Surrogate-model predictions for known or invented materials.

crystal  symmetry  system  method  defect formation energy [eV]
Bi3Ca7O2  I4/mmm  neutral missing oxygen atom (VO), O-rich regime  ML-r²SCAN  6.25